Rough figures, taken from calculations and perturbed at random

Formula & Case & Functional & Remark & +1/0 ionization level above the VBM [eV] \\
\hline
monoclinic HfO2 & Y substituting for Hf with Si occupying one Hf site as its nearest neighbour & approximate HSE06 & the host may rearrange around Si_Hf–Y_Hf(+1) & 0.21 \\